Estimates from a network trained on simulations for known or invented materials (not first-principles results).

Mo5Tl4 (No. 87) was studied in ML-r²SCAN, where its intraband plasma frequency equals 3.3 eV.

Within ML-r²SCAN, Ba5Sr2Nb3O15 (No. 79) is found to have an intraband plasma frequency of 0.6 eV.

Within ML-r²SCAN, Mn2CuAl3 (No. 140) is found to have an intraband plasma frequency of 3.3 eV.

CaCuPd2 (No. 166) was studied in ML-r²SCAN, where its intraband plasma frequency equals 4.3 eV.

LaMg4Cu (No. 65) was studied in ML-r²SCAN, where its intraband plasma frequency equals 3.8 eV.

Within ML-r²SCAN, La12Rh6Sn (No. 204) is found to have an intraband plasma frequency of 1.9 eV.

Within ML-r²SCAN, Ba2Mg4BiAg3 (No. 115) is found to have an intraband plasma frequency of 3.5 eV.

Y25Ag4B5Pb6 (No. 20) was studied in ML-r2SCAN+rVV10, where its intraband plasma frequency equals 1.2 eV.